Learned estimates of DFT results for known or invented materials (not calculations).

ML-PBEsol predicts that LaMn$_2$ (P6/mmm) has an electron-phonon resistivity at 300 K of 120 micro-ohm cm.
ML-HSE06 gives the P$_\text{Sr}$ defect in P$_2$SiSr (P2$_1$2$_1$2$_1$) (remark: further charges may be stable) a (0/+1) charge transition level above the VBM of 0.79 eV.
ML-evGW0 predicts that O$_5$Sc$_2$Zr (Pnma) has a predicted band-gap energy of 5.18 eV.
ML-r2SCAN+rVV10 gives the aluminum fluoride (10$\bar{1}$0)–tungsten(110) interface (remark: this method failed a lab check) a work of separation W$_{sep}$ of 0.62 J m-2.
ML-r2SCAN+rVV10 gives Bi$_4$CsInSc$_3$ (P6/mmm) a bulk elastic modulus of 27.3 GPa.
ML-r2SCAN gives the a-ZrO$_2$–MoNi interface (remark: a learned potential made the glass) a work per unit area to separate the interface without relaxation of 2.48 J m-2.
ML-r2SCAN+U gives the (11-20) surface of Ba2La2CoTe2O12 (R-3) (from the bulk band edges) a valence band maximum below the vacuum level of 5.71 eV.
ML-r2SCAN+rVV10 predicts that the rhombohedral indium monoselenide (0001)/hexagonal tungsten carbide (10$\bar{1}$1) interface (remark: this method failed a lab check) has a work of separation W$_{sep}$ of 1.57 J m-2.